Compound	Method	Remark	Mass per unit volume [g/cm3]
a-La2O3–ZrO2–MgO (52.7 mol% La2O3, 32.1 mol% ZrO2, 15.3 mol% MgO)	ML-r2SCAN+rVV10	a learned potential made the glass	5.91